Estimates, from a fitted model

For each compound: ML-estimated volume per atom V₀ [Å^3]; ML-estimated modulus of rigidity [GPa]; ML-estimated Debye characteristic temperature [kelvins]; ML-estimated ΔH_f [eV atom⁻¹]
TbRh2As2 | 17.24 54 301 -0.96
OPd2Ti4 (Fd-3m, No. 227) | 14.11 62 313 -1.19
C10H6Cl2CuI4O2 | 17.41 5.4 169 -0.17
Na2CaV2O7 (P21/c, No. 14) | 14.21 25 410 -2.61
P-1 Na2MoGe4O12 | 13.25 32 399 -1.97
CdC2S2Br2 | 24.1 6.4 146 -0.16
Ag2HgGeSe4 | 25.8 14 163 -0.23
EuP2IO9 | 13.60 32 339 -2.27